Machine-learning estimates, not calculations

At the ML-estimated r2SCAN+rVV10 level, cubic ZnSe(110)/cubic RuGe(110) shows an interfacial work of separation of 0.93 J m-2.

At the ML-estimated r2SCAN+rVV10 level, Re(0001) on PdCoO2(01−12) (delafossite structure) (remark: this method has passed no lab check, and failed one on pairs that react) shows an interfacial work of separation of 2.81 J m-2.

At the ML-estimated r2SCAN+rVV10 level, Fm-3m InTe(100) on P6/mmm MgB2(10-11) shows an interfacial work of separation of 1.32 J m-2.

According to ML-estimated r2SCAN+rVV10, 413 MAX phase AlTi₄N₃(0001)/cubic SrF₂(111) (remark: this method failed a lab check: work of separation) has an interfacial work of separation of 0.77 J m-2.

At the ML-estimated r2SCAN+rVV10 level, β-Mn-type Mo₃Al₂C(100)/orthorhombic antiperovskite Sr₃SiO(010) (remark: this method failed a lab check: work of separation) shows an interfacial work of separation of 2.16 J m-2.

At the ML-estimated r2SCAN+rVV10 level, cubic TiRu(110)/cubic Fe(110) shows an interfacial work of separation of 4.65 J m-2.

According to ML-estimated r2SCAN+rVV10, hexagonal Nb₂GaC(0001)/orthorhombic ScGe₂(010) has an interfacial work of separation of 4.53 J m-2.

According to ML-estimated r2SCAN+rVV10, cubic SrTl(100)/fcc Pb(110) has an interfacial work of separation of 1.36 J m-2.